Machine-learning estimates, not calculations

Task: estimate the estimated HSE06 result for the Ca-Ni pair (CaCu–NiCu) in cuprous oxide (No. 224).
Answer: association energy for EF at midgap (positive if bound) 0.18 eV

Task: estimate the surrogate HSE06 result for Lu on Hf's site next to Y on Hf's site in HfO2 (Pca21).
Answer: association energy for Lu_Hf^0 + Y_Hf^0 -> (Lu_Hf–Y_Hf)^0 (positive if bound) 0.72 eV

Q: What does ML-HSE06 give for the Te-Fe pair (Te_Si–Fe_i) in diamond cubic silicon (No. 227)?
A: The association energy for Te_Si^+ + Fe_i^0 -> (Te_Si–Fe_i)^+ (positive if bound) is 0.31 eV.

Task: estimate the ML-HSE06 result for the Ge-Mo pair (GeZn–MoZn) in zincite (zinc oxide).
Answer: association energy for EF at midgap (positive if bound) -1.45 eV

Task: estimate the ML-predicted HSE06 result for the Cd-Nb pair (CdGa–NbGa) in wurtzite gallium nitride (No. 186).
Answer: association energy for Cd_Ga^- + Nb_Ga^2+ -> (Cd_Ga–Nb_Ga)^+ (positive if bound) 1.13 eV

Q: What does ML-HSE06 give for the Hf-Mg pair (HfZr–MgZr) in HZO (No. 7) (an ordered alloy)?
A: The association energy for EF at midgap (positive if bound) is 0.08 eV.

Q: What does ML-HSE06 give for the B-Zn pair (BSn–ZnSn) in rutile tin dioxide (No. 136)?
A: The association energy for neutral pair from neutral constituents (positive if bound) is 1.36 eV.

Task: estimate the ML-estimated HSE06 result for the Ag-Lu pair (AgGa–LuGa) in beta-gallium oxide.
Answer: association energy for Ag_Ga^0 + Lu_Ga^0 -> (Ag_Ga–Lu_Ga)^0 (positive if bound) 0.15 eV

Q: What does estimated HSE06 give for the Cd-vacancy pair (CdSi–VSi) in beta-silicon nitride?
A: The association energy for Cd_Si^2- + V_Si^2- -> (Cd_Si–V_Si)^4- (positive if bound) is -0.98 eV.

Task: estimate the ML-estimated HSE06 result for interstitial Be next to interstitial N in C (Fd-3m).
Answer: association energy for neutral pair from neutral constituents (positive if bound) 4.09 eV

Task: estimate the surrogate HSE06 result for the Hf-Mg pair (HfY–MgY) in cubic yttrium oxide (No. 206).
Answer: association energy for Hf_Y^+ + Mg_Y^- -> (Hf_Y–Mg_Y)^0 (positive if bound) 0.38 eV

Task: estimate the ML-estimated HSE06 result for the Ni-H pair (Ni_Zr–H_i) in monoclinic zirconia.
Answer: association energy for Ni_Zr^0 + H_i^+ -> (Ni_Zr–H_i)^+ (positive if bound) 0.53 eV

Q: What does surrogate HSE06 give for the Fe-Hf pair (FeAl–HfAl) in wurtzite aluminum nitride (No. 186)?
A: The association energy for Fe_Al^- + Hf_Al^+ -> (Fe_Al–Hf_Al)^0 (positive if bound) is 0.87 eV.

Q: What does ML-predicted HSE06 give for Ba on Hf's site next to Re on Si's site in HfSiO4 (I41/amd)?
A: The association energy for Ba_Hf^2- + Re_Si^2- -> (Ba_Hf–Re_Si)^4- (positive if bound) is -0.98 eV.

Task: estimate the estimated HSE06 result for the Br-vacancy pair (BrO–VAl) in θ-alumina.
Answer: association energy for neutral pair from neutral constituents (positive if bound) 9.07 eV

Task: estimate the surrogate HSE06 result for the B-Se pair (BMo–SeS) in molybdenite (molybdenum disulfide) (No. 194).
Answer: association energy for B_Mo^2- + Se_S^0 -> (B_Mo–Se_S)^2- (positive if bound) 0.15 eV

Q: What does surrogate HSE06 give for the B-P pair (BSi–PGe) in zinc blende SiGe (No. 216) (an ordered alloy)?
A: The association energy for EF at the VBM (positive if bound) is 0.3 eV.

Task: estimate the ML-HSE06 result for Al on Si's site next to interstitial N in 4H-SiC (P63mc).
Answer: association energy for neutral pair from neutral constituents (positive if bound) 1.83 eV

Task: estimate the ML-HSE06 result for the S-Zn pair (SO–ZnIn) in c-indium oxide.
Answer: association energy for S_O^4+ + Zn_In^- -> (S_O–Zn_In)^3+ (positive if bound) 2.93 eV

Task: estimate the surrogate HSE06 result for the La-Be pair (La_Al–Be_i) in cubic aluminum arsenide.
Answer: association energy for La_Al^0 + Be_i^2+ -> (La_Al–Be_i)^2+ (positive if bound) 0.39 eV

Task: estimate the ML-estimated HSE06 result for the W-N pair (W_Ge–N_i) in alpha-quartz germanium dioxide (No. 152).
Answer: association energy for neutral pair from neutral constituents (positive if bound) 2.49 eV

Task: estimate the ML-predicted HSE06 result for the Ga-F pair (Ga_In–F_i) in ZB indium phosphide.
Answer: association energy for Ga_In^0 + F_i^+ -> (Ga_In–F_i)^+ (positive if bound) 0.16 eV

Q: What does ML-predicted HSE06 give for O on Ge's site next to interstitial Li in diamond-cubic Ge (Fd-3m)?
A: The association energy for O_Ge^- + Li_i^+ -> (O_Ge–Li_i)^0 (positive if bound) is 1.1 eV.

Task: estimate the ML-HSE06 result for Lu on Si's site next to interstitial Cu in α-quartz SiO2 (P3221).
Answer: association energy for neutral pair from neutral constituents (positive if bound) 6.17 eV

Task: estimate the estimated HSE06 result for the C-Ta pair (CO–TaBe) in wurtzite beryllium oxide (No. 186).
Answer: association energy for C_O^2- + Ta_Be^+ -> (C_O–Ta_Be)^- (positive if bound) 3.02 eV

Task: estimate the ML-predicted HSE06 result for the Sc-vacancy pair (ScGa–VGa) in zinc blende gallium arsenide.
Answer: association energy for neutral pair from neutral constituents (positive if bound) 0.14 eV

Q: What does ML-HSE06 give for the B-Mg pair (BSc–MgSc) in cubic scandium oxide (No. 206)?
A: The association energy for B_Sc^+ + Mg_Sc^0 -> (B_Sc–Mg_Sc)^+ (positive if bound) is 0.86 eV.

Task: estimate the ML-estimated HSE06 result for the C-Te pair (CGa–TeAs) in CuAu-type InGaAs2 (an ordered alloy).
Answer: association energy for neutral pair from neutral constituents (positive if bound) -0.01 eV

Q: What does estimated HSE06 give for the Hf-Ta pair (HfLa–TaLa) in hexagonal lanthanum oxide (No. 164)?
A: The association energy for Hf_La^0 + Ta_La^0 -> (Hf_La–Ta_La)^0 (positive if bound) is 0.41 eV.

Task: estimate the ML-HSE06 result for the Sc-Sr pair (ScSi–SrSi) in sinoite (disilicon dinitride oxide).
Answer: association energy for EF at the CBM (positive if bound) -1.1 eV

Task: estimate the ML-predicted HSE06 result for the As-Na pair (As_B–Na_i) in cubic boron arsenide (No. 216).
Answer: association energy for As_B^0 + Na_i^+ + 2 e⁻ -> (As_B–Na_i)^- (positive if bound) 0.56 eV

Q: What does ML-estimated HSE06 give for the Cd-Y pair (CdLa–YAl) in rhombohedral lanthanum aluminate (No. 167)?
A: The association energy for neutral pair from neutral constituents (positive if bound) is 0.54 eV.